# A fitted model's guesses for real and hypothetical materials

[ML-r2SCAN] Ni7B3 (No. 186), (10-10)-oriented surface: E_vac − EF = 4.87 eV